Surrogate-model predictions

Task: estimate the ML-estimated HSE06 result for the N_i–O_i pair in β-gallia (remark: shallow levels aren't counted).
Answer: (1+/0) defect level above the top of the valence band 2.48 eV

Q: What does surrogate r2SCAN give for migration of the manganese interstitial in zinc-blende gallium(III) arsenide (+3 charge state)?
A: The migration barrier is 0.9 eV.

Q: What does ML-estimated HSE06 give for the Zn_Sn–Na_i pair in rutile stannic oxide?
A: The complex binding energy (neutral pair from neutral constituents, isolated defects minus complex) is 2.85 eV.

Task: estimate the surrogate HSE06 result for a defect pair of a substitutional selenium dopant and vanadium at an interstitial site in cubic diamond (carbon) (remark: shallow levels aren't counted).
Answer: (3+/2+) defect level above the top of the valence band 0.77 eV